Machine-learning estimates, not calculations

{"formula": "film of C15 ScNi2(111) on tetragonal YB4(100)", "xc": "ML-predicted r²SCAN+rVV10", "ideal work of separation [J m⁻²]": 3.4}
{"formula": "film of tetragonal Nb4O5(100) on monoclinic LaTaO4(100)", "xc": "ML-predicted r²SCAN+rVV10", "remark": "this method failed a lab check: work of separation", "ideal work of separation [J m⁻²]": 1.72}
{"formula": "film of rock-salt ThP(100) on orthorhombic LaAsTe(100)", "xc": "ML-predicted r²SCAN+rVV10", "remark": "this method failed a lab check: work of separation", "ideal work of separation [J m⁻²]": 0.94}
{"formula": "Ga(010) on PtSi(111) (MnP structure)", "xc": "ML-predicted r²SCAN+rVV10", "remark": "this method has passed no lab check, and failed one on pairs that react", "ideal work of separation [J m⁻²]": 2.18}
{"formula": "film of hexagonal Pd2Si(0001) on fluorite-type PtIn2(111)", "xc": "ML-predicted r²SCAN+rVV10", "ideal work of separation [J m⁻²]": 2.02}
{"formula": "film of cubic MgAg(110) on monoclinic MoO2(10-1)", "xc": "ML-predicted r²SCAN+rVV10", "ideal work of separation [J m⁻²]": 1.95}
{"formula": "P4/nmm ZrSiS(001) on Pca21 HfO2(110)", "xc": "ML-predicted r²SCAN+rVV10", "remark": "this method failed a lab check: work of separation", "ideal work of separation [J m⁻²]": 0.61}
{"formula": "film of orthorhombic BaPd(111) on trigonal HfS2(0001)", "xc": "ML-predicted r²SCAN+rVV10", "remark": "this method failed a lab check: work of separation", "ideal work of separation [J m⁻²]": 1.04}
{"formula": "P4/mmm TiAl(110) on Fm-3m MgS(100)", "xc": "ML-predicted r²SCAN+rVV10", "remark": "this method failed a lab check: work of separation", "ideal work of separation [J m⁻²]": 0.82}
{"formula": "film of cubic Ag2O(100) on hexagonal GaN(10-10)", "xc": "ML-predicted r²SCAN+rVV10", "ideal work of separation [J m⁻²]": 1.91}
{"formula": "film of fcc Au(110) on perovskite SrBiO3(010)", "xc": "ML-predicted r²SCAN+rVV10", "remark": "this method failed a lab check: work of separation", "ideal work of separation [J m⁻²]": 1.34}
{"formula": "film of cubic LaSn3(100) on tetragonal Ba4As2O(101)", "xc": "ML-predicted r²SCAN+rVV10", "remark": "this method failed a lab check: work of separation", "ideal work of separation [J m⁻²]": 0.99}
{"formula": "film of C15 YNi2(100) on B2 VTc(110)", "xc": "ML-predicted r²SCAN+rVV10", "ideal work of separation [J m⁻²]": 3.92}
{"formula": "film of rhombohedral RbLuSe2(11-20) on orthorhombic SrSi6N8(010)", "xc": "ML-predicted r²SCAN+rVV10", "ideal work of separation [J m⁻²]": 0.8}
{"formula": "P6/mmm NbAu2(10-10) on P213 CoSi(111)", "xc": "ML-predicted r²SCAN+rVV10", "ideal work of separation [J m⁻²]": 4.44}
{"formula": "film of orthorhombic VB(001) on orthorhombic SrCaSi(001)", "xc": "ML-predicted r²SCAN+rVV10", "remark": "this method failed a lab check: work of separation", "ideal work of separation [J m⁻²]": 1.97}
{"formula": "film of hexagonal Pt2Si3(0001) on trigonal NiTe2(0001)", "xc": "ML-predicted r²SCAN+rVV10", "ideal work of separation [J m⁻²]": 1.62}
{"formula": "film of hexagonal Mo2GaC(0001) on orthorhombic PdSe2(001)", "xc": "ML-predicted r²SCAN+rVV10", "remark": "this method failed a lab check: work of separation", "ideal work of separation [J m⁻²]": 3.08}
{"formula": "Fm-3m Al(111) on P21/c ZnAs2(100)", "xc": "ML-predicted r²SCAN+rVV10", "remark": "this method failed a lab check: work of separation", "ideal work of separation [J m⁻²]": 0.86}
{"formula": "Pm-3m MgAu(111) on Pm-3m NbIr3(110)", "xc": "ML-predicted r²SCAN+rVV10", "ideal work of separation [J m⁻²]": 3.82}
{"formula": "film of orthorhombic Ag3Sn(021) on B27-TiB(001)", "xc": "ML-predicted r²SCAN+rVV10", "ideal work of separation [J m⁻²]": 2.55}
{"formula": "I4/mcm Hf2Si(211) on Pm-3m YMg(100)", "xc": "ML-predicted r²SCAN+rVV10", "ideal work of separation [J m⁻²]": 2.46}
{"formula": "Cmcm Pd3S(001) on C2/m AlNbO4(110)", "xc": "ML-predicted r²SCAN+rVV10", "remark": "this method failed a lab check: work of separation", "ideal work of separation [J m⁻²]": 1.12}
{"formula": "film of hexagonal MgB2(10-11) on rhombohedral MgAl2Se4(0001)", "xc": "ML-predicted r²SCAN+rVV10", "remark": "this method failed a lab check: work of separation", "ideal work of separation [J m⁻²]": 0.35}
{"formula": "film of cubic NbO(100) on cubic TbHg(100)", "xc": "ML-predicted r²SCAN+rVV10", "ideal work of separation [J m⁻²]": 2.85}
{"formula": "Fd-3m LaRh2(110) on P6422 TaSi2(10-10)", "xc": "ML-predicted r²SCAN+rVV10", "ideal work of separation [J m⁻²]": 4.31}
{"formula": "film of tetragonal TiAl(101) on hexagonal BaAg5(0001)", "xc": "ML-predicted r²SCAN+rVV10", "ideal work of separation [J m⁻²]": 2.61}
{"formula": "film of orthorhombic Ag3Sn(001) on cubic PbSe(100)", "xc": "ML-predicted r²SCAN+rVV10", "remark": "this method failed a lab check: work of separation", "ideal work of separation [J m⁻²]": 0.73}
{"formula": "film of NaTl-type LiGa(111) on cubic InP(111)B", "xc": "ML-predicted r²SCAN+rVV10", "remark": "this method failed a lab check: work of separation", "ideal work of separation [J m⁻²]": 1.49}
{"formula": "film of brownmillerite Ba2In2O5(100) on tetragonal Cs2HgO2(001)", "xc": "ML-predicted r²SCAN+rVV10", "ideal work of separation [J m⁻²]": 0.81}
{"formula": "film of tetragonal Hf3Te2(001) on hexagonal Ti2AlC(0001)", "xc": "ML-predicted r²SCAN+rVV10", "ideal work of separation [J m⁻²]": 2.26}
{"formula": "film of cubic SrPd2(111) on monoclinic In2Ge2O7(110)", "xc": "ML-predicted r²SCAN+rVV10", "remark": "this method failed a lab check: work of separation", "ideal work of separation [J m⁻²]": 1.69}